Estimates for ideal, clean interfaces

F-43m ZnTe(110) on P63mc BeO(10-10) was studied in ML-r2SCAN+rVV10, where its work of separation equals 0.46 J/m².
a film of Au (111) on ThO2 (111) was studied in ML-r2SCAN+rVV10 (remark: this method failed a lab check: work of separation), where its work of separation equals 0.85 J/m².
Within ML-r2SCAN+rVV10, a film of Cu2MgSiS4 (010) on CsAgO (110) is found to have a work of separation of 0.38 J/m².
Within ML-r2SCAN+rVV10, a film of V2GaC (0001) on InTe (111) is found to have a work of separation of 2.63 J/m².
Within ML-r2SCAN+rVV10, P4/mmm CuAu(110) on F-43m InSb(110) (remark: this method failed a lab check: work of separation) is found to have a work of separation of 1.35 J/m².
Within ML-r2SCAN+rVV10, a film of Cu3Au (111) on ZrMo2 (111) is found to have a work of separation of 3.88 J/m².
Within ML-r2SCAN+rVV10, a film of PdSb2 (110) on CuScS2 (11-20) (remark: this method failed a lab check: work of separation) is found to have a work of separation of 0.99 J/m².
a film of Ag2BaS2 (0001) on cubic GeTe (111) was studied in ML-r2SCAN+rVV10, where its work of separation equals 0.74 J/m².
Within ML-r2SCAN+rVV10, a film of MgSe (100) on Ba4Sb2O (001) is found to have a work of separation of 0.64 J/m².
a film of IrGe4 (0001) on Sc2O2S (0001) was studied in ML-r2SCAN+rVV10 (remark: this method failed a lab check: work of separation), where its work of separation equals 0.87 J/m².
a film of hexagonal Co (0001) on MgAu (110) was studied in ML-r2SCAN+rVV10, where its work of separation equals 2.73 J/m².
a film of TiRu (100) on NdCd (100) was studied in ML-r2SCAN+rVV10, where its work of separation equals 3.63 J/m².
Within ML-r2SCAN+rVV10, a film of NbP (101) on CuScO2 (10-10) (remark: this method failed a lab check: work of separation) is found to have a work of separation of 1.42 J/m².
Within ML-r2SCAN+rVV10, a film of TiGe2 (010) on MgMoN2 (0001) (remark: this method failed a lab check: work of separation) is found to have a work of separation of 1.7 J/m².
P-62m TaN(11-20) on Cmcm VB(010) was studied in ML-r2SCAN+rVV10, where its work of separation equals 5.35 J/m².
Fm-3m Ni(110) on R-3m KPrS2(10-14) was studied in ML-r2SCAN+rVV10 (remark: this method failed a lab check: work of separation), where its work of separation equals 1.45 J/m².